These calculated values have been blurred a little, so none is exact.

For the valence band discontinuity ΔEv (positive if higher in MgAl2S4) for MoO3 on MgAl2S4 (remark: unreliable, as it has next to no gap; this method failed a lab check: barrier for holes), the approximate r²SCAN+rVV10 with HSE06 band edges value is about 1.7 eV.
In the approximate r2SCAN description of N on O's site next to Si on Sc's site in cubic Sc2O3 (Ia-3), the metastable (0/−1) charge transition level above the VBM is about 4.0 eV.
Approximate r²SCAN+rVV10 predicts the W_sep for rhombohedral Ga2O3(0001) on a cubic GeTe(111) substrate to be 0.99 J/m^2.
Estimated change in electron barrier height (ΔΦB,n) for a-Ni0.50Si0.50/Si (contact sample 3, dopant: Sb_Si, plane 2, site 1, NN: 4 Si) (approximate r²SCAN (Ansatz, on VASP's structure, k points: 4, spin orbit: False)): -0.6 eV.
If approximate HSE06 is used for La migration by the interstitial mechanism in Cu2O (Pn-3m, cuprite, charge +3) (remark: The lowest form's or the saddle's largest moves, in the smaller cell and then in HSE06, add up to over 0.8 Å, so HSE06's value is less sure), the resulting energy barrier for three-dimensional migration is about 0.21 eV.
If you need the migration energy for two-dimensional diffusion in the (0 0 1) plane for Co migration by the interstitial mechanism in WSe2 (P63/mmc, bulk 2H, charge 0, unpaired electrons: 1) (remark: At the lowest form or the saddle a carrier is only weakly bound, and spreads over much of the supercell), approximate HSE06 gives 0.51 eV.
With approximate HSE06, the E_bind for neutral defects (positive means attraction) for a divacancy (V2) (V_Si–V_Si) in diamond cubic silicon is 2.08 eV.
Question: For Al hopping between interstitial positions in polar orthorhombic hafnium oxide (Pca21, q=+3) (remark: 1 of the search's elastic bands or relaxations gave no result, which could hide a lower path), what is the migration barrier Em in the [0 0 1] direction in approximate HSE06? Answer: about 2.05 eV.
According to approximate HSE06, the dopant energy at the interface relative to that in bulk GaSb for Be replacing Ga at the interface between InAs and the GaSb(001) substrate (1.33×10¹⁴/cm²) equals -0.06 eV.
In this work, the ΔE_seg (deepest site) for silver containing dissolved rhodium at 900 kelvin at the approximate r2SCAN level is about 0.08 eV.
Here the valence band discontinuity ΔEv (positive if higher in Ba0.5Pb0.5Zr0.25Ti0.75O3) for Ba0.5Pb0.5Zr0.25Ti0.75O3/LaScO3 on LaScO3(001) is given by approximate dielectric-dependent hybrid with spin–orbit coupling as about 0.6 eV.
Question: For the O–H complex (O_i–H_i) in cubic yttrium oxide (Ia-3), what is the (+2/+1) charge transition level above the VBM in approximate PBE0? Answer: about 0.7 eV.
Turning to Sb replacing N at the interface between AlN and the GaN(0001) substrate (2.85×10¹⁴/cm²), the approximate HSE06 partitioning energy (bulk AlN minus bulk GaN) amounts to 1.9 eV.
In approximate r2SCAN, the dopant energy at the interface relative to that in bulk Si0.5Ge0.5 associated with F as an interstitial at the interface of Si0.5Ge0.5 on Si(001) (1.69×10¹⁴ per cm²) (remark: the alloy is an ordered stand-in) is about 0.0 eV.
Within approximate HSE06 with spin–orbit coupling, the conduction band discontinuity ΔEc (positive if higher in In0.625Al0.375As0.5625Sb0.4375) for the junction between GaSb and In0.625Al0.375As0.5625Sb0.4375 on GaSb(110) comes to 0.0 eV.
In the approximate HSE06 description of the P–C complex (P_Si–C_N) in beta-silicon nitride, the E_bind for Fermi level at the valence band maximum (positive means attraction) is -0.31 eV.
The approximate HSE06 data give the migration energy for two-dimensional diffusion in the (0 0 1) plane for vacancy-mediated Be diffusion on the Al sublattice in wurtzite aluminum nitride (P63mc, q=-4) (remark: The guest and the vacancy have formal charges of one sign, so they may repel, and be kept together only by the definition) as 1.93 eV.
At the approximate r2SCAN level, the unrelaxed W_sep for crystalline ZrC on amorphous Al2O3 with 4.5 O/nm² between them (remark: a learned potential made the glass) is about 2.66 J/m^2.
